Q: What does ML-r²SCAN give for C10H13N3O7 (space group P2_1)?
A: The sub-gap reflectivity R is 0.0585.

Task: estimate the ML-r2SCAN+U+rVV10 and HSE06 result for rhenium pentafluoride (ReF5) (space group C2/c).
Answer: sub-gap reflectivity R 0.0516

Task: estimate the ML-r2SCAN and r2SCAN+rVV10 result for ordered Mg0.5Hg0.5S (space group R3m).
Answer: sub-gap reflectivity R 0.174

Q: What does ML-HSE06 give for CeVO2(SiO3)2 (space group Aem2)?
A: The sub-gap reflectivity R is 0.080.

Task: estimate the ML-r2SCAN+U result for Ni3GeO5 (space group P21/c).
Answer: sub-gap reflectivity R 0.134

Task: estimate the ML-r²SCAN result for NaTi3ReSi4O18 (space group R3).
Answer: sub-gap reflectivity R 0.099

Task: estimate the ML-r2SCAN+U and HSE06 result for Ba3TiIrO7 (space group Pm).
Answer: sub-gap reflectivity R 0.151

Task: estimate the ML-r2SCAN and HSE06 result for Cu(AsCl6)Cl (space group Imma).
Answer: sub-gap reflectivity R 0.079

Q: What does ML-HSE06 give for Mg2CdMoO6 (space group P1)?
A: The sub-gap reflectivity R is 0.120.

Task: estimate the ML-HSE06 result for BeAsO(SeO3)2 (space group P2_1/c).
Answer: sub-gap reflectivity R 0.084

Task: estimate the ML-r2SCAN+U+rVV10 and HSE06 result for InSnZnF6 (space group P1).
Answer: sub-gap reflectivity R 0.071

Q: What does ML-HSE06 give for Ba3Ga2HfO8 (space group P-3m1)?
A: The sub-gap reflectivity R is 0.098.

Task: estimate the ML-HSE06 result for H15C12N13 (space group C2/m).
Answer: sub-gap reflectivity R 0.0648

Q: What does ML-r²SCAN give for ZnAl2SiAs4 (space group I-42m)?
A: The sub-gap reflectivity R is 0.261.

Q: What does ML-r²SCAN give for RuGaSe2 (space group I-42d)?
A: The sub-gap reflectivity R is 0.345.

Task: estimate the ML-r²SCAN result for SrPtF6 (space group R-3).
Answer: sub-gap reflectivity R 0.0457

Q: What does ML-r²SCAN give for ordered Sr0.5Ca0.5HfO3 (space group Imm2)?
A: The sub-gap reflectivity R is 0.113.

Task: estimate the ML-HSE06 result for YCu3O3 (space group P2/c).
Answer: sub-gap reflectivity R 0.157

Task: estimate the ML-r2SCAN+U and PBEsol+U result for Ni2W3O8 (space group Pmn2_1).
Answer: sub-gap reflectivity R 0.218

Task: estimate the ML-r2SCAN+rVV10 and HSE06 result for CsEuCl3 (space group I4/mmm).
Answer: sub-gap reflectivity R 0.0570

Q: What does ML-r²SCAN give for Ga3AgTe2Se5 (space group I-42d)?
A: The sub-gap reflectivity R is 0.251.

Task: estimate the ML-HSE06 result for K3Ca5Gd3F19 (space group I-4).
Answer: sub-gap reflectivity R 0.0557

Q: What does ML-r2SCAN+U and HSE06 give for ZnMnB4O8 (space group F-43m)?
A: The sub-gap reflectivity R is 0.077.

Task: estimate the ML-HSE06 result for BaCuV2O7 (space group P2_1).
Answer: sub-gap reflectivity R 0.102